Machine-learning estimates, not calculations

Compound	Method	Remark	Interfacial work of separation [J/m^2]
BAs(110)/KInTe2(100) interface	estimated r²SCAN+rVV10	-	0.5
Ag(110)/Sc2S3(001) interface	estimated r²SCAN+rVV10	this method failed a lab check: work of separation	0.9